The numbers that follow are not calculations or measurements: all are machine-learned estimates of what the specified method would give. Some random noise has been added.

Going by ML-estimated DFT (r2SCAN), the best-site segregation energy for Al on the Si sublattice at the interface between VSi2 and Si(110) (remark: an idealized interface) should be -1.1 eV.
System: substitutional Sb at the junction of a-Tb2O3 and Si(001) (remark: an idealized interface; a learned potential made the glass); functional: ML-estimated DFT (r2SCAN); segregation energy (best interface site versus semiconductor bulk, negative values favour pile-up): -0.1 eV.
When Co-terminated CoSi(111) covered first with a sheet density of 7.0e14 H atoms per cm² and then with Au(111) (remark: this method has passed no lab check, and failed one on pairs that react) is treated with ML-estimated r2SCAN+rVV10, the relaxed adhesion energy (work per area to split the interface, minimized over which surface keeps the impurity) is 1.5 J/m2.
The ML-estimated hybrid DFT (HSE06) prediction for the E_bind for neutral pair from neutral constituents (energy cost of separating the pair) of the Co_Al–Se_O complex in alpha-Al2O3 is 1.6 eV.
We consider C on Ge's site next to Na on Si's site in zinc-blende SiGe (F-43m, an ordered alloy), for which the ML-estimated hybrid DFT (HSE06) pair binding energy (isolated defects minus complex) for neutral pair from neutral constituents is 1.66 eV.
The ML-estimated hybrid DFT (HSE06) association energy (positive if bound) for neutral pair from neutral constituents for the N_C–Pt_i center in 3C-silicon carbide is about 1.9 eV.
Checked the ML-estimated DFT (r2SCAN) minimum segregation energy (interface minus semiconductor interior, at the most favourable site) for an extra Al atom between lattice sites at the interface that Ge(001) forms with GdSi2 (remark: an idealized interface) and got -2.6 eV.
[ML-estimated DFT (r2SCAN)] The segregation energy per atom (most stable interface position minus a position inside the semiconductor) for substitutional Mg on the Si site sitting between the Nb2Se film and the Si(001) surface (remark: an idealized interface) is -2.8 eV.
Applied to a vacancy of Sn next to Cl on O's site in rutile SnO2 (P42/mnm), ML-estimated hybrid DFT (HSE06) gives the association energy for neutral pair from neutral constituents (energy released on pairing) as 5.1 eV.
For the dopant segregation energy (positive if the dopant prefers the semiconductor interior to every interface site) of the Ta3Au/Si(110) interface with a single Mg atom replacing Si (remark: an idealized interface), ML-estimated DFT (r2SCAN) yields -3.1 eV.
The ML-estimated DFT (r2SCAN) number for the energy of segregation (dopant at the optimal interface site minus dopant in the semiconductor) of substitutional N at the plane of contact between Ti2N and Si(001) (remark: an idealized interface) is -3.5 eV.
The ML-estimated hybrid DFT (HSE06) neutral-interstitial binding energy for the Mo interstitial added to the BV complex in diamond cubic silicon (#227) is 3.98 eV.
If you need the segregation energy (minimum dopant energy over interface sites minus its energy within the semiconductor) for Nb at an interstitial site at the HfGe (FeB type)/SiGe(001) interface (remark: an idealized interface), ML-estimated DFT (r2SCAN) gives about -2.46 eV.
For a defect pair of interstitial N and Ag at the Ga position in CuAu-type In0.5Ga0.5As (ordered alloy), the ML-estimated hybrid DFT (HSE06) complex binding energy for neutral pair from neutral constituents (> 0 is attractive) is 1.1 eV.
When the complex formed by O on the N site and Li on the B site in h-BN (P63/mmc, hexagonal) is treated with ML-estimated hybrid DFT (HSE06), the pairing energy for neutral defects (positive = bound) is 6.6 eV.
ML-estimated hybrid DFT (HSE06) | O at the Si position complexed with a Hf interstitial (O_Si–Hfᵢ) in zinc-blende GeSi (long-range-ordered alloy) | binding energy for neutral pair from neutral constituents (positive if bound) | 2.96 eV
If ML-estimated DFT (r2SCAN) is used for a film of Re(0001) on MgWO4(-111) with B at an areal density of 11.2 nm^-2 at the interface (remark: not checked against measurements), the resulting relaxed work of separation (impurity left on the energetically preferred surface) is about 1.13 J/m2.
The short answer is that the ML-estimated hybrid DFT (HSE06) complex binding energy for neutral defects (positive means attraction) for Si on W's site next to interstitial Fe in 2H-WS2 (P63/mmc) is 2.43 eV.
